compound & symmetry & functional & ΔH$_{f}$ [eV atom⁻¹] \\
\hline
Ca$_{3}$Ge$_{3}$Mo$_{2}$O$_{12}$ & #230 & ML-r2SCAN+U & -2.5 \\
Sc8Ge3Te4S & R-3m & ML-r2SCAN & -1.3 \\